| Crystal | Method | Valence band step from the substrate to the film [eV] |
|---|---|---|
| hexagonal MoS₂(0001)/RbLaO₂(0001) stack | ML-r²SCAN+rVV10 with HSE06 band edges | -0.36 |